Surrogate-model predictions for possibly hypothetical materials.

magnesium silicon nitride (MgSiN2) (No. 166), nitrogen interstitial by ML-DD-RSH-CAM (remark: further charges may be stable) → (+1/0) defect level above the top of the valence band 1.70 eV